Calculated results with some random noise added

approximate HSE06 predicts that the oxygen vacancy beside a calcium atom occupying a hafnium site in monoclinic HfO2 (remark: the host may rearrange around Ca_Hf(0)) has a binding energy, neutral complex from neutral partners of 7.22 eV.